Neural-network predictions for known or invented materials:

Calculations on Ti7N8 (I41/amd) with ML-DFT (r2SCAN) yield a bulk modulus B0 of 268 GPa.